Surrogate-model predictions

Formula & Symmetry & System & Method & Remark & Result \\
\hline
GaSb & F-43m & Ti migration by the vacancy mechanism, zinc-blende, on Ga's site, paired with a vacancy of Ga, charge +1 & surrogate DFT (r2SCAN) & - & migration barrier 1.78 eV \\
monoclinic hafnium(IV) oxide & P2₁/c, No. 14 & Mn_Hf–In_Hf pair & surrogate hybrid DFT (HSE06) & - & binding energy (energy cost of separating the pair) for neutral pair from neutral constituents 0.9 eV \\
gallium mononitride & - & Feᵢ–C_Ga pair & estimated hybrid DFT (HSE06) & shallow levels aren't counted & transition level ε(3+/2+) measured from the VBM 0.93 eV \\
hafnium(IV) silicate & I4₁/amd, No. 141 & Si_Hf–Sb_Si pair & ML-hybrid DFT (HSE06) & - & binding energy (energy cost of separating the pair) for Sb_Si⁺ + Si_Hf⁺ → (Sb_Si-Si_Hf)²⁺ 0.29 eV \\
zinc monoselenide & - & Nᵢ–Feᵢ pair & ML-estimated hybrid DFT (HSE06) & - & binding energy (energy cost of separating the pair) for Fermi energy at mid-gap 1.07 eV \\
ordered Hf₀.₅Zr₀.₅O₂ & Pc, No. 7 & Liᵢ–Ag_Hf pair, alloy in an ordered configuration & surrogate hybrid DFT (HSE06) & shallow levels aren't counted & transition level ε(0/-) measured from the VBM 1.34 eV \\
hexagonal lanthanum sesquioxide & - & Liᵢ–K_La pair & surrogate hybrid DFT (HSE06) & shallow levels aren't counted & transition level ε(-/2-) measured from the VBM 5.25 eV \\
bixbyite In2O3 & Ia-3 & Se on O's site next to interstitial H & surrogate hybrid DFT (HSE06) & - & binding energy (energy cost of separating the pair) for Fermi energy at mid-gap 0.1 eV \\